Surrogate-model predictions

compound	theory	work of separation [J/m²]
Im-3m Cs(100) on Fm-3m ThSe(100)	ML-predicted r2SCAN+rVV10	0.3
Pnma GdAlO3(001)/Fm-3m ZrO2(110) stack	ML-predicted r2SCAN+rVV10	2.36